A fitted model's guesses (not simulated directly).

ML-r2SCAN, quasi-harmonic to first order run on iron gallium silicide Fe3Ga2Si4 (Cmcm) finished: average linear CTE at 300 K (r2SCAN) = 9.6 ppm/°C
ML-r2SCAN run on yttrium manganese boride YMnB (P4/nmm) finished: orientation-averaged linear expansion coefficient α(300 K) = 9.2 ppm/°C
ML-r2SCAN+rVV10, quasi-harmonic to first order run on H6 Li2 O6 Pb1 (R-3) finished: average linear CTE at 300 K (r2SCAN) = 24.8 ppm/°C
ML-r2SCAN run on FePb2 (Pnnm) finished: orientation-averaged linear expansion coefficient α(300 K) = 18.7 ppm/°C
ML-r2SCAN run on SrBiOsO6 (P-31c) finished: orientation-averaged linear expansion coefficient α(300 K) = 7.9 ppm/°C
ML-r2SCAN, quasi-harmonic to first order run on iron titanium tantalum oxide FeTi3TaO10 (Imma) finished: average linear CTE at 300 K (r2SCAN) = 6.8 ppm/°C
ML-r2SCAN+rVV10 run on lithium yttrium silver selenide LiY2AgSe4 (P2/m) finished: orientation-averaged linear expansion coefficient α(300 K) = 18.7 ppm/°C
ML-r2SCAN, quasi-harmonic to first order run on Mg3SnO5 (C2/m) finished: average linear CTE at 300 K (r2SCAN) = 9.1 ppm/°C
ML-r2SCAN run on CuSi4O9 (C2/m) finished: orientation-averaged linear expansion coefficient α(300 K) = 7.3 ppm/°C
ML-r2SCAN, quasi-harmonic to first order run on ErNb11O17 (P63/mmc) finished: average linear CTE at 300 K (r2SCAN) = 5.6 ppm/°C
ML-r2SCAN, quasi-harmonic to first order run on CrNi5As (P4/mmm) finished: average linear CTE at 300 K (r2SCAN) = 11.7 ppm/°C
ML-r2SCAN, quasi-harmonic to first order run on vanadium chromium gallium germanide V3Cr3GaGe (Ia-3) finished: average linear CTE at 300 K (r2SCAN) = 11.8 ppm/°C
ML-r2SCAN, quasi-harmonic to first order run on Ti7Nb3 intermetallic (Immm) finished: average linear CTE at 300 K (r2SCAN) = 7.8 ppm/°C
ML-r2SCAN run on LaMg2Pt intermetallic (Cmcm) finished: orientation-averaged linear expansion coefficient α(300 K) = 13.3 ppm/°C
ML-r2SCAN+rVV10, quasi-harmonic to first order run on Na1 P1 Te2 (P63/mmc) finished: average linear CTE at 300 K (r2SCAN) = 27.2 ppm/°C
ML-r2SCAN, quasi-harmonic to first order run on YPO4 (I41/a) finished: average linear CTE at 300 K (r2SCAN) = 6.5 ppm/°C
ML-r2SCAN, quasi-harmonic to first order run on molybdenum aluminum silicide Mo3Al2Si4 (C222) finished: average linear CTE at 300 K (r2SCAN) = 7.6 ppm/°C
ML-r2SCAN+rVV10, quasi-harmonic to first order run on As2 Rb2 Se6 Sn1 (P-3) finished: average linear CTE at 300 K (r2SCAN) = 20.1 ppm/°C
ML-r2SCAN, quasi-harmonic to first order run on hafnium tantalum boride HfTaB4 (P6/mmm) finished: average linear CTE at 300 K (r2SCAN) = 5.7 ppm/°C
ML-r2SCAN run on H18C9SN2O3 (C2/m) finished: orientation-averaged linear expansion coefficient α(300 K) = 26.3 ppm/°C
ML-r2SCAN, quasi-harmonic to first order run on Co2 Fe2 Ge4 Sc5 Si2 V2 (F-43m) finished: average linear CTE at 300 K (r2SCAN) = 9.7 ppm/°C
ML-r2SCAN run on Hf2MnFeCu4 intermetallic (Fm-3m) finished: orientation-averaged linear expansion coefficient α(300 K) = 11.8 ppm/°C
ML-r2SCAN, quasi-harmonic to first order run on ordered Mg2Zn0.5Cd0.5SbAs (Cm) finished: average linear CTE at 300 K (r2SCAN) = 13.9 ppm/°C
ML-r2SCAN, quasi-harmonic to first order run on GeS (C2/m) finished: average linear CTE at 300 K (r2SCAN) = 13.9 ppm/°C